Surrogate-model predictions

[estimated r2SCAN+rVV10] Ti (0001) deposited on V₃Si (100): work of interfacial separation = 4.53 J m⁻²
[estimated r2SCAN+rVV10] Nb₃B₂ (111) deposited on SmRh (100): work of interfacial separation = 4.69 J m⁻²
[estimated r2SCAN+rVV10] Ag₃AsS₄ (010) deposited on LuTaO₄ (010): work of interfacial separation = 0.46 J m⁻²
[estimated r2SCAN+rVV10] Pt (100) deposited on Pt₃Ge (101): work of interfacial separation = 3.74 J m⁻²
[estimated r2SCAN+rVV10] PdCoO₂ (011̄2) deposited on PmPo (100): work of interfacial separation = 2.12 J m⁻²
[estimated r2SCAN+rVV10] LaMg (100) deposited on LiF (100) (remark: this method failed a lab check: work of separation): work of interfacial separation = 0.37 J m⁻²
[estimated r2SCAN+rVV10] LiAlGe (110) deposited on Pb₂ZrTiO₆ (110) [perovskite (100)]: work of interfacial separation = 1.34 J m⁻²
[estimated r2SCAN+rVV10] AcH₂ (111) deposited on ZrSi₂ (021): work of interfacial separation = 1.78 J m⁻²
[estimated r2SCAN+rVV10] Pnma Pt3Ge2(101) on Pnma HfSi(001): work of interfacial separation = 3.11 J m⁻²
[estimated r2SCAN+rVV10] MgCu₂ (111) deposited on Cr (111): work of interfacial separation = 3.25 J m⁻²
[estimated r2SCAN+rVV10] Sr(111) on LaPO4(010) (monazite structure) (remark: this method failed a lab check: a work of adhesion's change between two substrates): work of separation (WoS) = 0.59 J m⁻²
[estimated r2SCAN+rVV10] ZrS (001) deposited on Sr₃V₂O₈ (011̄2) (remark: this method failed a lab check: work of separation): work of interfacial separation = 1.04 J m⁻²